Machine-learning estimates, not calculations

ZrSiS(001) on a BaSnF6(10-10) substrate by ML-estimated r2SCAN+rVV10 (remark: this method failed a lab check: work of separation) => work of separation per unit area 0.64 J/m2
Nb(110) on a RhTe(10-11) substrate by ML-estimated r2SCAN+rVV10 => work of separation per unit area 3.4 J/m2
Ta2Se(001) on a Cu3TaTe4(110) substrate by ML-estimated r2SCAN+rVV10 (remark: this method failed a lab check: work of separation) => work of separation per unit area 0.36 J/m2
SmRh(100) on a Sr2TiO4(001) substrate by ML-estimated r2SCAN+rVV10 (remark: this method failed a lab check: work of separation) => work of separation per unit area 1.67 J/m2
CaAg(001) on a HoHg(100) substrate by ML-estimated r2SCAN+rVV10 => work of separation per unit area 1.88 J/m2
TaN(11-20) [P-6m2] on a Ta2Si(112) substrate by ML-estimated r2SCAN+rVV10 => work of separation per unit area 5.16 J/m2
ErMg(110) on a NbGa3(001) substrate by ML-estimated r2SCAN+rVV10 => work of separation per unit area 2.86 J/m2
CoSn(20-21) on a MgAu(110) substrate by ML-estimated r2SCAN+rVV10 => work of separation per unit area 1.89 J/m2
RuAs2(010) on an AlN(11-20) substrate by ML-estimated r2SCAN+rVV10 => work of separation per unit area 1.53 J/m2
I4/m Zr5Te4(110) on R-3m TlBiS2(01-12) by ML-estimated r2SCAN+rVV10 (remark: this method failed a lab check: work of separation) => work of separation per unit area 0.67 J/m2
Pm-3m YPt3(110) on R-3m PdCoO2(01-15) by ML-estimated r2SCAN+rVV10 => work of separation per unit area 2.61 J/m2
WB(001) on a SrAgP(10-12) substrate by ML-estimated r2SCAN+rVV10 (remark: this method failed a lab check: work of separation) => work of separation per unit area 1.95 J/m2
Ni2Si(100) on a HfB2(11-20) substrate by ML-estimated r2SCAN+rVV10 => work of separation per unit area 4.55 J/m2
α-W(100) on a PtS(001) substrate by ML-estimated r2SCAN+rVV10 (remark: this method failed a lab check: work of separation) => work of separation per unit area 3.99 J/m2
ZrCl2(0001) on a tetragonal GeO2(100) substrate by ML-estimated r2SCAN+rVV10 => work of separation per unit area 0.39 J/m2
Pt3Ge(112) on a LaSn3(110) substrate by ML-estimated r2SCAN+rVV10 => work of separation per unit area 2.55 J/m2